A fitted model's guesses for known or invented materials (not calculations):

With ML-r2SCAN+rVV10, we obtain for non-crystalline gallium-germanium-arsenic-tellurium (24 at.% Ga, 39 at.% Ge, 6 at.% As and 31 at.% Te) (remark: a learned potential made the glass) an energy of formation ΔE_f of -0.04 eV per atom.
Calculations on an iron-on-bismuth substitution (FeBi) in LaBiO4 in C2/c with ML-r2SCAN with HSE06 band edges (remark: further charges may be stable) yield a (0/-1) charge transition level above the VBM of 2.06 eV.
Calculations on CaPt2Zn4 in P4_2/mnm with ML-r²SCAN yield an estimated band-gap energy of 0.00 eV.
Calculations on the Rh(Ga) alloy at 750 K with ML-r²SCAN yield an intergranular segregation free energy of -0.32 eV.
Calculations on single-layer phosphorene contacted by Ni(100) with ML-r2SCAN+rVV10 with HSE06 band edges (remark: this method failed a lab check) yield an n-type barrier height of 0.52 eV.
Calculations on Ir(111) on YTaO4(−111) (M′-fergusonite structure) with ML-r2SCAN+rVV10 (remark: this method failed a lab check) yield a reversible work per unit area to separate the interface into two free surfaces of 1.18 J m-2.
With ML-r2SCAN with HSE06 band edges, we obtain for the AlN(10-10)/NbAl3 interface (remark: this method failed a lab check) an n-type barrier height of 2.50 eV.
Calculations on non-crystalline Ga26.4Sn7W3.3O63.4 with ML-r2SCAN with HSE06's shift (remark: a learned potential made the glass; this method failed a lab check) yield an estimated E_g (Tauc) of 3.59 eV.
Calculations on SrY4Si3O13 in P63 with ML-r2SCANh (remark: without LO-TO splitting) yield a highest optical phonon frequency at Γ of 1044 cm⁻¹.
With ML-HSE06 with spin–orbit coupling, we obtain for the In0.3125Al0.1875Ga0.5As0.625P0.375/In0.125Al0.875As0.8125Sb0.1875 interface on a (001) InP substrate (remark: this method failed a lab check) a ΔE_v (first layer relative to the second layer) of 0.09 eV.
With ML-RPBE, we obtain for a (001)-oriented Ni2MnP3 surface in I-4m2 a H adsorption energy (RPBE) of -0.13 eV.
With ML-r2SCAN+rVV10, we obtain for a RuO2(100)/K2Pt(111) junction (remark: this method failed a lab check) a work per unit area to separate the interface into two free surfaces of 0.91 J m-2.
With ML-r2SCAN+rVV10, we obtain for C17H11Sb3 in P-1 an electron effective mass of 1.48 m_e.
With ML-r2SCAN+rVV10 with HSE06 band edges, we obtain for Pm-3m KMgF3(100) on P-62m CaAgAs(10-10) a ΔE_v (film relative to the substrate) of -6.95 eV.
Calculations on the Mg4Nb2O9(0001)/WS2(0001) heterointerface with ML-r2SCAN+rVV10 with HSE06 band edges yield a ΔE_v (film relative to the substrate) of -0.69 eV.
With ML-r2SCAN+rVV10, we obtain for non-crystalline Ti15.5Sc14B7.4O63.1 (remark: a learned potential made the glass) a Young's modulus of 115 GPa.